Estimates, from a fitted model

compound | ML-estimated band gap [eV]
K2TiCu2Se4 (P42/mcm, #132): 1.76
Ni2Nb4O11: 2.69
CdSe2O4.96Sb0.04: 4.04
Sr2Ni0.06Zn0.94TeO6: 4.09
Cu0.5GePb1.75Se0.4S3.6: 1.50
Y2CN2O2: 4.76
Bi2Se2.7S0.3 (Pnma, #62): 0.72
Tl4GaAs3Se8: 1.29
Ag6As4Pb3S16: 1.74
Y2.9Sr0.1GaO6: 5.54
BaGa2SiSe6: 2.82
RbEuBr3: 2.96
Ca7Eu2F18: 5.44
Ag0.3Rb2.7Sb2Br9: 2.26
Ag2Mo0.94W0.06S4: 1.82
As2S0.94Se2.06: 1.91